Estimates only: a machine-learned model predicted what each named method would give, and no value below is a calculation or measurement. Some random noise has been added.

We report the estimated r2SCAN dopant segregation energy for Sn substituting for Si at the Ir/Si(001) interface (remark: an idealized interface) as about -0.8 eV.
We consider the nearest-neighbour configuration of the P monovacancy and a single W interstitial in zinc-blende InP, for which the estimated HSE06 binding energy (separated minus paired, all defects neutral) is 2.6 eV.
This section concerns a layer of Ru(0001) on a substrate of C54-type TiSi2(010) with C at a coverage of 1/3 ML sandwiched between them (remark: this method has passed no lab check, and failed one on pairs that react), whose work of separation (relaxed, with the impurity staying on whichever surface gives the lower energy) in estimated r2SCAN+rVV10 is about 4.20 J/m2.
In this work, the pair dissociation energy (energy needed to split the neutral pair into isolated neutral defects) for As substituting for Ge and the Fe_Ge substitutional defect on neighbouring sites in SiGe (F-43m) at the estimated HSE06 level is 1.9 eV.
Estimated HSE06 | the first-neighbour pair formed by Mo at an interstitial site and one Cu atom in an interstitial position in Al2O3 (R-3c) (remark: all defects neutral) | binding energy | 0.1 eV
In estimated HSE06, the complex binding energy (sum of the two neutral formation energies minus that of the neutral pair) associated with O occupying one Ge site directly beside a single Ag interstitial in SiGe (F-43m) is 1.7 eV.
Estimated HSE06 neutral-pair binding energy (positive when the pair is more stable than its separate neutral parts) for a single Te atom replacing O next to one O atom in an interstitial position in α-Al2O3: 0.88 eV.
System: Ni2B on Ge(111) with substitutional As on the Ge site at the interface (remark: an idealized interface); functional: estimated r2SCAN; interfacial segregation energy: -0.8 eV.
The estimated HSE06 value of the cumulative binding energy for the dopant-decorated vacancy ZnBe3V in Ge (Fd-3m) (remark: all defects neutral) is 2.8 eV.
The entry for the nearest-neighbour configuration of the Mo-on-Ge substitution and one Mg atom in place of a host Ge atom in Ge (remark: all defects neutral) records the estimated HSE06 defect-pair binding energy as 1.15 eV.
Based on estimated HSE06, the neutral-state binding energy for the first-neighbour pair formed by an extra O atom between lattice sites and one Zr atom in place of a host Ge atom in SiGe (F-43m) is estimated at 2.23 eV.
[estimated r2SCAN] The solute segregation energy (energy with the dopant at its preferred interface site less that with it in the semiconductor) for an interstitial O atom at the Gd/Si(001) interface (remark: an idealized interface) is -1.3 eV.
[estimated HSE06] The trap binding energy (last interstitial only, all species neutral, positive if trapped) for the defect in Si made by adding one Ru atom in an interstitial position to a vacancy decorated with four Ge on adjacent substitutional sites is about 3.8 eV.
Property: work of separation (relaxed separated slabs minus the joined interface, per unit area, with the impurity on its preferred side); system: Au(001) in contact with Sc2O3(110) (bixbyite structure) across an interface containing 5.9e14 H atoms per square centimetre (remark: not checked against measurements); estimated r2SCAN value: about 0.6 J/m².
Estimated HSE06 predicts the defect-defect binding energy for a pair of adjacent defects in silicon comprising substitutional Mo and interstitial N (remark: all defects neutral) to be about 2.2 eV.
For the cumulative binding energy of a vacancy with one Zn and two Mg on neighbouring lattice sites in Si (Fd-3m) (remark: all defects neutral), estimated HSE06 yields about 6.1 eV.
Result for an overlayer of Bi(0001) on YOF(0001) (rhombohedral oxyfluoride structure) with a sheet density of 2.7e14 F atoms per cm² at the buried interface (remark: not checked against measurements), estimated r2SCAN level, relaxed separation work (lower of the values for leaving the impurity on the film or on the substrate): about 0.5 J/m².
